CsW3Se9 in C2/m was studied in ML-r2SCAN+U, where its effective mass of holes equals 2.04 m₀.

Within ML-DFT (r2SCAN), Ra2PtPuO6 in Fm-3m is found to have an effective mass of holes of 2.51 m₀.

Within ML-DFT (r2SCAN), NpRhSrO₆ in No. 163 is found to have an effective mass of holes of 4.5 m₀.

Within ML-DFT (r2SCAN), CsLiTiF6 in Pbcn is found to have an effective mass of holes of 19.6 m₀.

InLa₂N₃ in No. 15 was studied in ML-HSE06 with spin-orbit coupling where it matters, averaged at 300 K, over all directions, where its average effective mass of holes with the HSE06 hybrid functional equals 1.24 m₀.

Bi₆Mg₄O₁₂S in No. 217 was studied in ML-DFT (r2SCAN), where its effective mass of holes equals 6.6 m₀.

Within ML-DFT (r2SCAN), K₂PbZnBr₆O₁₂ in No. 69 is found to have an effective mass of holes of 2.34 m₀.

InNaCs₂As₂ in No. 72 was studied in ML-r2SCAN+rVV10, where its effective mass of holes equals 1.17 m₀.

Within ML-r2SCAN+rVV10, PbTl₃Rb₃F₈ in No. 166 is found to have an effective mass of holes of 5.6 m₀.

Within ML-DFT (r2SCAN), AlNiLa₃S₇ in No. 173 is found to have an effective mass of holes of 3.4 m₀.

TaCaK₅P₄ in No. 9 was studied in ML-r2SCAN+rVV10, where its effective mass of holes equals 5.7 m₀.

Within ML-DFT (r2SCAN), Ag2CoPdF6 in P21/c is found to have an effective mass of holes of 4.9 m₀.

Within ML-r2SCAN+U+rVV10, Fe3(O2)4(GeO4)2 in P-1 is found to have an effective mass of holes of 18.0 m₀.

LiMnO₄·3H₂O in No. 186 was studied in ML-r2SCAN+rVV10, where its effective mass of holes equals 10.9 m₀.

Within ML-r2SCAN+U, SnPbNaO₄ in No. 74 is found to have an effective mass of holes of 2.66 m₀.

Within ML-r2SCAN+rVV10, C₁₅H₁₀ClFO₃S in No. 2 is found to have an effective mass of holes of 9.6 m₀.